Surrogate-model predictions for real and hypothetical materials:

Calculations on ZnCa<sub>4</sub>O<sub>5</sub>(010) [No. 71] with ML-r2SCAN+U yield a predicted gap at face of 3.07 eV.
With ML-r2SCAN meta-GGA, we obtain for LiAg<sub>3</sub>S<sub>2</sub> [No. 84] an elastic constant (C11) of 55 GPa.
Calculations on LiYHfS<sub>4</sub> [No. 74] with ML-r2SCAN meta-GGA yield a vibrational free energy (50 K) of 39.6 meV/atom.
With ML-r2SCAN meta-GGA, we obtain for YHfZr<sub>2</sub>Cr<sub>8</sub> [No. 160] an elastic constant (C11) of 141 GPa.
With ML-r2SCAN meta-GGA, we obtain for Ta<sub>6</sub>Zn<sub>13</sub>Cr<sub>3</sub>Cu<sub>8</sub> [No. 123] an interband ε2 (3 eV) of 15.2.
With ML-r2SCAN meta-GGA, we obtain for Dy<sub>3</sub>Ga<sub>6</sub>Ru<sub>4</sub>N<sub>3</sub> [No. 20] a width of hyperbolic range of 0.000 eV.
With ML-r2SCAN meta-GGA, we obtain for Hf<sub>6</sub>PdTe<sub>2</sub> [No. 189] a net moment of 0.001 μB per atom.
Calculations on YPd<sub>8</sub> [No. 139] with ML-r2SCAN meta-GGA yield a mean interband ε2 from 800 to 2500 nm of 40.3.